Estimated by a model fitted to DFT

formula; space group; case; method; remark; result
3C-CSi; -; Ni hopping between interstitial positions, singly positive; ML-DFT (r2SCAN); -; migration barrier 1.85 eV
baddeleyite-type HfO2; -; (Y_{Hf}–Cu_{Hf}) defect complex; ML-hybrid DFT (HSE06); shallow levels aren't counted; ε(-/2-) − E_v 1.43 eV
zinc-blende SiGe; F-43m; P on Ge's site next to S on Ge's site, an ordered alloy; ML-hybrid DFT (HSE06); shallow levels aren't counted; ε(3+/2+) − E_v 0.19 eV
zinc-blende GaAs; F-43m; Si on As's site next to W on Ga's site; ML-estimated hybrid DFT (HSE06); shallow levels aren't counted; ε(+/0) − E_v 0.75 eV
theta-Al2O3; C2/m; (V_{O}–Se_{O}) defect complex; estimated hybrid DFT (HSE06); -; complex binding energy (energy cost of separating the pair) for neutral pair from neutral constituents 0.57 eV
2H-MoS2; P63/mmc; (Re_{Mo}–Li_{Mo}) defect complex; estimated hybrid DFT (HSE06); -; complex binding energy (energy cost of separating the pair) for (Li_{Mo}-Re_{Mo})[0] from Li_{Mo}[-] + Re_{Mo}[+] 0.71 eV
α-quartz GeO2; P3121; (N_{O}–Li_{Ge}) defect complex; estimated hybrid DFT (HSE06); -; complex binding energy (energy cost of separating the pair) for neutral pair from neutral constituents 3.41 eV
wurtzite GaN; -; (H_{i}–Lu_{Ga}) defect complex; surrogate hybrid DFT (HSE06); -; complex binding energy (energy cost of separating the pair) for (Lu_{Ga}-H_{i})[-] from Lu_{Ga}[0] + H_{i}[-] 0.58 eV
diamond cubic Si; -; (Cl_{i}–Pt_{Si}) defect complex; surrogate hybrid DFT (HSE06); shallow levels aren't counted; E_c − ε(+/0) 0.56 eV
wurtzite AlN; P63mc; pair made of interstitial vanadium and a Si dopant on an Al site; ML-predicted hybrid DFT (HSE06); shallow levels aren't counted; ε(+/0) − E_v 4.48 eV
alpha-SnO; P4/nmm; Zn on Sn's site next to Zr on Sn's site; ML-estimated hybrid DFT (HSE06); -; complex binding energy (energy cost of separating the pair) for (Zn_{Sn}-Zr_{Sn})[0] from Zn_{Sn}[0] + Zr_{Sn}[0] 0.11 eV
baddeleyite (O2Zr); -; (Zn_{Zr}–Ga_{Zr}) defect complex; ML-predicted hybrid DFT (HSE06); -; complex binding energy (energy cost of separating the pair) for neutral pair from neutral constituents 1.15 eV
monoclinic HfO4Zr; Pc; (Li_{Zr}–Fe_{Hf}) defect complex, an ordered alloy; estimated hybrid DFT (HSE06); -; complex binding energy (energy cost of separating the pair) for neutral pair from neutral constituents 0.67 eV
Ni; Fm-3m; Bi migration by the vacancy mechanism, fcc, on Ni's site, paired with a vacancy of Ni; ML-estimated DFT (r2SCAN); -; migration barrier 1.45 eV
orthorhombic N2OSi2; Cmc21; (Sn_{Si}–Fe_{Si}) defect complex; ML-estimated hybrid DFT (HSE06); shallow levels aren't counted; E_c − ε(2-/4-) 0.74 eV
zinc-blende InP; F-43m; vacancy of In next to interstitial Ni; estimated hybrid DFT (HSE06); shallow levels aren't counted; ε(0/-) − E_v 0.33 eV
zinc-blende AlAs; -; (O_{i}–V_{As}) defect complex; ML-estimated hybrid DFT (HSE06); -; complex binding energy (energy cost of separating the pair) for (V_{As}-O_{i})[3+] from V_{As}[3+] + O_{i}[0] 1 eV
hexagonal BN; -; (B_{i}–Li_{B}) defect complex; surrogate hybrid DFT (HSE06); -; complex binding energy (energy cost of separating the pair) for Fermi energy at the conduction band edge 0.93 eV
bixbyite In2O3; -; (V_{O}–Re_{In}) defect complex; estimated hybrid DFT (HSE06); -; complex binding energy (energy cost of separating the pair) for (Re_{In}-V_{O})[2+] from Re_{In}[+] + V_{O}[+] 0.15 eV
antiferrodistortive O3SrTi; -; (Sr_{i}–C_{O}) defect complex; ML-hybrid DFT (HSE06); shallow levels aren't counted; ε(2+/0) − E_v 2.62 eV
2H-Se2W; P63/mmc; (V_{Se}–Sn_{W}) defect complex; ML-predicted hybrid DFT (HSE06); -; complex binding energy (energy cost of separating the pair) for (Sn_{W}-V_{Se})[-] from Sn_{W}[-] + V_{Se}[0] 0.73 eV
CuAu-I ordered As2GaIn; -; (W_{In}–S_{As}) defect complex, an ordered alloy; ML-estimated hybrid DFT (HSE06); -; complex binding energy (energy cost of separating the pair) for (S_{As}-W_{In})[0] from S_{As}[+] + W_{In}[+] + 2 e⁻ 0.09 eV
wurtzite ZnO; P63mc; Mg on Zn's site next to Nb on Zn's site; estimated hybrid DFT (HSE06); shallow levels aren't counted; ε(3+/2+) − E_v 1.51 eV
hexagonal La2O3; P-3m1; (Mo_{La}–Ga_{O}) defect complex; ML-predicted hybrid DFT (HSE06); -; complex binding energy (energy cost of separating the pair) for (Ga_{O}-Mo_{La})[6+] from Ga_{O}[3+] + Mo_{La}[3+] 0.26 eV
rutile (O2Ti); -; (K_{i}–F_{i}) defect complex; ML-predicted hybrid DFT (HSE06); -; complex binding energy (energy cost of separating the pair) for neutral pair from neutral constituents 2.91 eV
cubic diamond (C); -; (Mn_{i}–F_{i}) defect complex; ML-hybrid DFT (HSE06); -; complex binding energy (energy cost of separating the pair) for Fermi energy at the valence band edge 3.01 eV
low quartz (O2Si); -; (Lu_{Si}–Ge_{Si}) defect complex; ML-estimated hybrid DFT (HSE06); shallow levels aren't counted; ε(+/0) − E_v 0.78 eV
zinc-blende TeZn; -; vacancy-mediated Si diffusion on the Zn sublattice, doubly negative; ML-predicted DFT (r2SCAN); -; migration barrier 1.69 eV
β-Si3N4; P63/m; Se on N's site next to a vacancy of Si; ML-estimated hybrid DFT (HSE06); -; complex binding energy (energy cost of separating the pair) for (Se_{N}-V_{Si})[2-] from Se_{N}[+] + V_{Si}[3-] 4.32 eV
β-Ga2O3; C2/m; B on Ga's site next to C on O's site; surrogate hybrid DFT (HSE06); -; complex binding energy (energy cost of separating the pair) for Fermi energy at mid-gap 1.54 eV
sphalerite SeZn; -; (In_{Zn}–Ag_{Zn}) defect complex; ML-hybrid DFT (HSE06); -; complex binding energy (energy cost of separating the pair) for neutral pair from neutral constituents 2.41 eV
tetragonal rutile O2Sn; -; (Li_{Sn}–Hf_{Sn}) defect complex; estimated hybrid DFT (HSE06); shallow levels aren't counted; ε(+/0) − E_v 0.6 eV